Estimates, from a fitted model

For each compound: ML-estimated atomic volume [Å³/atom]; ML-estimated room-temperature thermal conductivity [W/m·K]; ML-estimated bulk modulus B [GPa]
Cu4BiB3O10 | 11.24 2.5 68
BaInBS4 | 24.0 1.1 33.2
HfMgAs2O8 | 12.89 4.1 99
SrY2Ge3O10 (P-1) | 13.63 2.3 111
WP2N4O14 | 14.25 2.2 16.4
Rb5Zr2MnF15 | 16.55 1.3 40.1
Al4Cu2RhF19 | 11.28 3.2 44.3
Na2CaMo6P2H16O8 | 10.29 1.8 50.0
Cr2NiP2O10 | 10.82 4.7 104
CsCu2Si3H2N3O | 15.06 3.0 45.2
RbNbIn2O6 | 14.42 2.3 116
Eu2IO6 (C2/c) | 13.67 3.7 106
TbB2Al3 | 14.45 35 117
Ce4SnPd | 29.9 1.0 43.5
Cs2Tc2HgO9 | 19.94 0.9 21.4
Eu21Zn4Bi18 | 33.9 1.1 39.0
MoN0.392O0.588 | 11.07 15 275
InS2 | 22.3 2.4 52
Ba3Ca2Si2N6 | 16.97 1.9 86
Na3PO4 | 12.43 2.5 55
Sc1.88Ga0.12V3O8 | 10.67 4.6 178
Ge3Nb2 | 16.53 9 159
Tm2Au3 | 20.7 28 109
CaTi(BO3)2 | 10.36 8.0 120
Rb3CsMnCl6 (R-3c, rhombohedral) | 32.2 0.69 17.6
Sr16P5N19 | 16.69 2.8 84
Mo0.82W0.18S0.4Se1.6 | 19.67 22 49.2
Fe2H2S2O7 | 11.47 2.3 44.4
CuMgYb | 22.7 38 46.2
AlSeF (P4/nmm, tetragonal) | 18.47 4.9 45.6
EuH6Cs3C6N6O3 | 16.60 1.4 14.9
Y2ScFeO6 | 11.95 4.2 172